Estimated by a model fitted to DFT

When Pm-3m LaB6(111) on Fddd TiGe2(010) is calculated with ML-predicted r2SCAN+rVV10, the work of separation is 1.6 J/m2.

When B3 AlSb(100) on a chalcopyrite CuInTe2(001) substrate is calculated with ML-predicted r2SCAN+rVV10, the work of separation is 1.92 J/m2.

We ran ML-predicted r2SCAN+rVV10 on Pnma Ir3Si4(100) on Pm-3m Ti3AlC(100) and found that its work of separation is 3.23 J/m2.

We ran ML-predicted r2SCAN+rVV10 on hexagonal Pt2B(10-10) on a P-Ti3AlC(111) substrate and found that its work of separation is 4.99 J/m2.